Surrogate-model predictions

Within ML-predicted HSE06, Nb occupying one Ga site in the first coordination shell of substitutional In on the Ga site in zinc-blende GaAs (space group F-43m) (remark: shallow levels aren't counted) is found to have a transition level above valence band (+2/+1) of 0.4 eV. Substitutional In on the Zr sublattice paired with an extra, interstitial Cl atom in monoclinic ZrO2 was studied in ML-estimated HSE06 (remark: shallow levels aren't counted), where its ε(0/-1) measured down from the conduction band edge equals 2.58 eV. Within ML-HSE06, Mg on Ga's site next to Te on Sb's site in GaSb-I is found to have a binding energy (positive if they attract) (Fermi level at the conduction band's bottom) of 0.53 eV. Within estimated HSE06, Nb on In's site next to interstitial Mn in zinc-blende InP is found to have a binding energy for all-neutral constituents of 0.57 eV. Within ML-predicted HSE06, a complex of Se replacing an O atom and Ti at a Hf site in Hf0.5Zr0.5O2 in hafnia's polar orthorhombic form, with Hf and Zr in alternate (001) planes is found to have a binding energy of the pair in charge state -1 of 0.6 eV. The Be_i defect in the first coordination shell of an interstitial F atom in 4H-SiC was studied in surrogate HSE06, where its complex binding energy with E_F at mid-gap equals 1.9 eV. A complex of a carbon atom occupying a lanthanum site and a C_La substitution in hexagonal La2O3 was studied in estimated HSE06, where its binding energy (positive if they attract) (C_La(-4) + C_La(-4) → C_La–C_La(-8)) equals -0.01 eV. Within ML-HSE06, a complex of cadmium at an aluminum site and manganese on the aluminum site in α-Al2O3 is found to have a fixed-charge binding energy for Cd_Al(-1) + Mn_Al(0) → Cd_Al–Mn_Al(-1) of 0.24 eV. Li on the Ga sublattice directly beside the Na interstitial in β-Ga2O3 was studied in surrogate HSE06, where its reaction energy gain for Li_Ga(-1) + Na_i(+1) → Li_Ga–Na_i(0) equals 1.1 eV. The nearest-neighbour configuration of Br at a site normally held by O and Y at a site normally held by Sn in litharge-type SnO was studied in estimated HSE06, where its neutral complex dissociation energy equals -0.25 eV. Within estimated HSE06, the nearest-neighbour pair of In on the Mo sublattice and the N_S substitutional defect in 2H-MoS2 (space group P63/mmc) (remark: shallow levels aren't counted) is found to have a transition level below conduction band (-2/-3) of 0.29 eV. Within ML-HSE06, a complex of Mg in place of one Si atom and a Mn_i interstitial in β-Si3N4 is found to have a binding energy for E_F pinned at the conduction band's bottom of -0.36 eV. The N_O-Cu_i pair in α-quartz SiO2 was studied in surrogate HSE06, where its binding energy (positive if they attract) (N_O(0) + Cu_i(+1) → N_O–Cu_i(+1)) equals 1.33 eV. Within ML-HSE06, the O vacancy neighboring a vanadium interstitial defect in cassiterite (SnO<sub>2</sub>) (remark: shallow levels aren't counted) is found to have an ε(2+/3+) − E<sub>v</sub> of 1.96 eV. C substituting for N next to a Cr atom at an interstitial site in wurtzite GaN was studied in ML-HSE06, where its neutral-state association energy equals 3.01 eV. A complex of Na in place of one Hf atom and a Be interstitial in polar orthorhombic HfO2 was studied in estimated HSE06, where its binding energy (positive if they attract) (between neutral defects) equals 7.48 eV. Cd on Al's site next to Zr on Al's site in wurtzite AlN was studied in estimated HSE06, where its Fermi-level-dependent binding energy at mid-gap equals 0.64 eV. Interstitial O next to interstitial vanadium (V, which isn't a vacancy) in bixbyite In2O3 (space group Ia-3) was studied in estimated HSE06, where its complex binding energy ((O_i-vanadium_i)^3+ from O_i^0 + vanadium_i^3+, positive = bound) equals 0.6 eV. Within ML-HSE06, diffusing Be interstitials carrying total charge +2 in WS2 (bulk 2H) is found to have a migration barrier of 0.73 eV. The S interstitial with charge +2 in rhombohedral LaAlO3 was studied in ML-r2SCAN, where its migration barrier equals 1.69 eV. A platinum atom occupying a silicon site next to a hydrogen atom at an interstitial site in SiGe, ordered as zinc blende (the real alloy is random) was studied in ML-predicted HSE06 (remark: shallow levels aren't counted), where its -1/-2 charge-state transition energy above the VBM equals 1.01 eV. Within estimated HSE06, Be on B's site next to Cd on B's site in zinc-blende BAs is found to have an association energy for Be_B(-1) + Cd_B(-1) → Be_B–Cd_B(-2) of -0.42 eV. Within estimated HSE06, Na substituting for Ca and Al at a site normally held by Ca side by side in fluorite CaF2 is found to have a pair binding energy (Al_Ca(+1) + Na_Ca(-1) → Al_Ca–Na_Ca(0)) of 0.62 eV. Interstitial Fe next to an extra, interstitial Li atom in wurtzite ZnO was studied in surrogate HSE06, where its binding energy in the neutral charge state equals 0.1 eV.